Compound & System & Method & Remark & Formation energy (E$_F$ = E$_g$/2) [eV] \\
\hline
double perovskite calcium orthotellurate & O-site Br, under the most favorable growth conditions for the defect & ML-r2SCAN with HSE06 band edges & further charges may be stable & 2.66 \\